Estimates for ideal, clean interfaces

tetragonal MoO<sub>2</sub> (101)/cubic Ni<sub>3</sub>Ge (110) interface; ML-r2SCAN+rVV10; interfacial work of separation: 2.6 J/m^2
hexagonal Ti<sub>2</sub>InN (0001)/rhombohedral MoS<sub>2</sub> (0001) interface; ML-r2SCAN+rVV10 (remark: this method failed a lab check: work of separation); interfacial work of separation: 2.9 J/m^2
hexagonal PdTe (10-10)/hexagonal Hf (10-11) interface; ML-r2SCAN+rVV10; interfacial work of separation: 2.9 J/m^2
B2 HoMg (110)/CsCl-type NdCd (110) interface; ML-r2SCAN+rVV10; interfacial work of separation: 2.2 J/m^2
rhombohedral RbSmO<sub>2</sub> (10-14)/phase III KNO<sub>3</sub> (11-20) interface; ML-r2SCAN+rVV10; interfacial work of separation: 0.6 J/m^2
Pt (111)/Co2Si-structured Ni<sub>2</sub>Si (100) interface; ML-r2SCAN+rVV10 (remark: this method has passed no lab check, and failed one on pairs that react); interfacial work of separation: 4 J/m^2
Pm-3m BaNbO3(100) on Cmme Pb2OClF(010); ML-r2SCAN+rVV10 (remark: this method failed a lab check: work of separation); interfacial work of separation: 0.7 J/m^2
β-Ta<sub>2</sub>N (0001)/cubic LuS (100) interface; ML-r2SCAN+rVV10; interfacial work of separation: 2.8 J/m^2
In (101)/Pd-terminated delafossite-structured PdCoO<sub>2</sub> (0001) interface; ML-r2SCAN+rVV10 (remark: this method has passed no lab check, and failed one on pairs that react); interfacial work of separation: 3.6 J/m^2
B2 ErMg (110)/TaN (10-10) (P-62m) interface; ML-r2SCAN+rVV10; interfacial work of separation: 3.9 J/m^2
fcc Cu (100)/4H-CdBr<sub>2</sub> (0001) interface; ML-r2SCAN+rVV10 (remark: this method failed a lab check: work of separation); interfacial work of separation: 0.4 J/m^2
fcc Rh (100)/cubic LaMg (100) interface; ML-r2SCAN+rVV10; interfacial work of separation: 4.1 J/m^2
Pm-3n V3Sn(100) on Pm-3m CoGa(111); ML-r2SCAN+rVV10; interfacial work of separation: 4.6 J/m^2
cubic InAs (100)/cubic AgCl (100) interface; ML-r2SCAN+rVV10; interfacial work of separation: 0.8 J/m^2
cubic HfRu (110)/TiO<sub>2</sub> (101) (I4<sub>1</sub>/amd) interface; ML-r2SCAN+rVV10 (remark: this method failed a lab check: work of separation); interfacial work of separation: 2.2 J/m^2
ZrSi2-type HfGe<sub>2</sub> (010)/C15 YRh<sub>2</sub> (111) interface; ML-r2SCAN+rVV10; interfacial work of separation: 3.3 J/m^2